Output of a DFT surrogate for known or invented materials.

Calculations on La2MgGa4Ta3 (P-4m2) with ML-r2SCAN yield a modulus of elasticity of 129 GPa. Calculations on BaGa2CuSiS7 (P2_1/c) with ML-r2SCAN yield a r2SCAN band gap before spin-orbit correction of 0.5 eV. With ML-r2SCAN shifted to the HSE06 gap, we obtain for Sr2YAg5O6 (C2/m) a Δn (long-wavelength limit) of 0.08. Calculations on MgRuVO6 (P312) with ML-r2SCAN and HSE06 yield a max. energy harvesting FoM of 2.6 GPa. Calculations on ZrLiIn6 (P4/mmm) with ML-r2SCAN yield an Im ε_inter at ħω = 3 eV of 14. Calculations on GeCdO2 (C2/c) with ML-r2SCAN yield an estimated Eg (direct) of 1.7 eV. Calculations on Ca2CeThAs4 (R-3m) with ML-r2SCAN + SOC yield a spin-splitting strength α in the conduction band of 0.000 eV Å. With ML-r2SCAN, we obtain for Hf2AcBC2N (Cmcm) a magnetic moment per atom of 0.00 Bohr magnetons per atom.